Surrogate-model predictions

- bixbyite In2O3, Li substituting for In and one Mg atom in place of a host In atom side by side: ML-HSE06 binding energy of the complex formed via Li_In(+1) + Mg_In(0) → Li_In–Mg_In(+1) 1.16 eV
- tetragonal SrTiO3, substitutional strontium on the titanium sublattice beside hafnium substituting for titanium: estimated HSE06 reaction energy gain for Hf_Ti(0) + Sr_Ti(0) → Hf_Ti–Sr_Ti(0) -0.07 eV
- θ-Al2O3, Ca at a site normally held by Al next to N on the O sublattice: ML-predicted HSE06 (remark: shallow levels aren't counted) thermodynamic +4/+2 level above the valence band 0.27 eV
- bulk hexagonal BN, interstitial Co atom [+1]: ML-predicted r2SCAN rate-limiting migration barrier 0.21 eV
- zircon-type ZrSiO4, Sb_Si-Ti_Si complex: ML-HSE06 binding energy (positive if they attract) (Sb_Si(+1) + Ti_Si(0) → Sb_Si–Ti_Si(+1)) 0.07 eV
- Ga2O3 (C2/m), Lu_Ga-V_Ga pair in charge state -3, β-phase: ML-predicted r2SCAN migration barrier 2.13 eV
- HfZrO4 (Pc), Se_O substitution beside a Ga atom occupying a Hf site, an ordered alloy: ML-HSE06 (remark: shallow levels aren't counted) transition level above valence band (+3/+1) 1.61 eV
- WS2, interstitial Sn atoms in the 0 charge state, bulk 2H: surrogate r2SCAN migration enthalpy 1.08 eV
- HfO2 (Pca21), N at an O site paired with Re replacing a Hf atom: ML-estimated HSE06 defect-pair binding energy for N_O(-1) + Re_Hf(-1) → N_O–Re_Hf(-2) 0.09 eV
- zinc-blende BAs, vacancy-assisted Ti on B sites (with V_B) [+1]: ML-estimated HSE06 energy barrier for diffusion (excluding formation) 4.19 eV
- wurtzite GaN (P63mc), interstitial Ga atom and the Li interstitial on neighbouring sites: ML-predicted HSE06 E_B (neutral) 0.39 eV
- α-quartz SiO2, Be on Si's site next to Zn on Si's site: ML-estimated HSE06 (remark: shallow levels aren't counted) transition level above valence band (-3/-4) 4.71 eV
- zinc-blende CdTe (F-43m), one Zr atom in place of a host Cd atom directly beside the C-on-Cd substitution: ML-estimated HSE06 (remark: shallow levels aren't counted) transition level below conduction band (+4/+2) 1.17 eV
- ZnTe, S_Te with a neighbouring V_Te with charge +2, zinc-blende: ML-predicted r2SCAN kinetic barrier to long-range diffusion 1.47 eV
- diamond-cubic Ge, nearest-neighbor pair of interstitial Co and an O_Ge substitution: ML-estimated HSE06 fixed-charge binding energy (q = -1) 1.55 eV
- 4H-SiC, complex of a Ga atom occupying a Si site and a Cl interstitial: ML-predicted HSE06 energy released by the reaction Ga_Si(-1) + Cl_i(-1) → Ga_Si–Cl_i(-2) -0.14 eV
- argutite (GeO2), single Li atom replacing Ge directly beside substitutional Te on the O site: ML-HSE06 fixed-charge binding energy (q = +3) 6.31 eV
- monoclinic ZrO2, In replacing a Zr atom paired with a F interstitial: ML-HSE06 pair binding energy at total charge -2 -0.02 eV
- diamond cubic Si (Fd-3m), nearest-neighbor pair of palladium at a silicon site and aluminum on the silicon site: estimated HSE06 (remark: shallow levels aren't counted) transition level above valence band (0/-1) 0.69 eV
- rock-salt MgO, complex of Cl at an O site and In on the Mg site: ML-predicted HSE06 binding energy for E_F pinned at the valence band's top -0.57 eV
- w-AlN, As on Al's site next to W on Al's site: ML-predicted HSE06 neutral-state association energy 0.83 eV
- CuAu-type InGaAs2, nearest-neighbour pair of the Ga_In substitutional defect and the Co_i defect, an ordered alloy: surrogate HSE06 binding energy for Ga_In(0) + Co_i(+2) → Ga_In–Co_i(+2) 0.14 eV
- ZnSe, Ru_int [0], zinc-blende: surrogate HSE06 rate-limiting migration barrier 0.92 eV
- ZnS (F-43m), La on interstitial sites with charge +3, zinc-blende: ML-estimated HSE06 diffusion barrier 1.36 eV
- bulk 2H-MoS2, Sn_Mo-W_Mo complex: ML-estimated HSE06 binding energy of the pair in charge state 0 -0.16 eV
- LiTaO3 (R3c), N interstitial with charge -1, rhombohedral: surrogate r2SCAN migration energy 0.99 eV
- TiO2 (I41/amd), W interstitial in the +2 charge state, anatase: ML-estimated HSE06 long-range migration barrier 1.9 eV
- hafnon, HfSiO4, nearest-neighbor pair of a P atom occupying a Si site and a Cu_Si substitution: estimated HSE06 (remark: shallow levels aren't counted) +2/+1 level, VBM-referenced 0.16 eV
- CoSi2, vacancy-mediated S_Si (V_Si partner), fluorite-type: ML-predicted r2SCAN diffusion barrier 2.09 eV
- diamond, mobile interstitial Re with charge 0: surrogate r2SCAN migration enthalpy 2.86 eV
- cubic Sc2O3 (Ia-3), complex of the Sn_Sc substitutional defect and a vacant Sc site at nearest-neighbour separation: estimated HSE06 binding energy of the complex formed via Sn_Sc(+1) + v_Sc(0) → Sn_Sc–v_Sc(+1) 0.37 eV
- zinc-blende GaP, F_P-Fe_i complex: ML-estimated HSE06 binding energy of the +3 complex -0.58 eV